amorphous Ge42Sb11Te47 by ML-r2SCAN+rVV10 (remark: a learned potential made the glass) → formation energy 0.08 eV/atom
SiSeS (C2/m), point defect F_Se by ML-r2SCAN+rVV10 with HSE06 band edges (remark: further charges may be stable) → transition level above valence band (0/-1) 2.36 eV
largely disordered RuZr–amorphous HfSiO4 interface, with 2 O/nm² at the interface by ML-r2SCAN (remark: a learned potential made the glass) → unrelaxed work of separation 2.82 J/m²
GdV3O6 (Pnma), (001) slab by ML-r2SCAN+rVV10 → ionization potential 3.79 eV
CsHoZnSe3 (Cmcm) by ML-r2SCAN and r2SCAN+rVV10 → electronic permittivity 5.06
Sc4RuIr3 (I4/mmm) by ML-r2SCAN → plasma frequency 5.14 eV
BiTa–amorphous ZrO2 interface by ML-r2SCAN (remark: a learned potential made the glass) → unrelaxed work of separation 0.30 J/m²
Tl3SbO3 (I-43m), interstitial H by ML-DD-RSH-CAM (remark: further charges may be stable) → transition level above valence band (+1/0) 2.02 eV